Estimates for ideal, clean interfaces

ML-r2SCAN+rVV10 run on ZrMo2(100) grown on PaAs(100) finished: work of interfacial separation = 3.1 J m⁻²
ML-r2SCAN+rVV10 run on Cr(110)/YF3(001) interface (remark: this method failed a lab check: a work of adhesion's change between two substrates) finished: work of separation (WoS) = 0.9 J m⁻²
ML-r2SCAN+rVV10 run on P21/m MoTe2(001) on C2/c Nb2O5(001) (remark: this method failed a lab check: work of separation) finished: work of interfacial separation = 0.3 J m⁻²
ML-r2SCAN+rVV10 run on tetragonal MoO2(001) grown on GeAsSe(001) (remark: this method failed a lab check: work of separation) finished: work of interfacial separation = 0.9 J m⁻²
ML-r2SCAN+rVV10 run on Ru5Si3(010) grown on SrAgP(10-12) (remark: this method failed a lab check: work of separation) finished: work of interfacial separation = 2.4 J m⁻²
ML-r2SCAN+rVV10 run on MgAu(100) grown on rhombohedral Ga2O3(01-12) (remark: this method failed a lab check: work of separation) finished: work of interfacial separation = 2.1 J m⁻²
ML-r2SCAN+rVV10 run on AgGaTe2(110) grown on NaO(10-10) finished: work of interfacial separation = 1 J m⁻²
ML-r2SCAN+rVV10 run on InN(0001)A grown on BaH2(001) finished: work of interfacial separation = 1.3 J m⁻²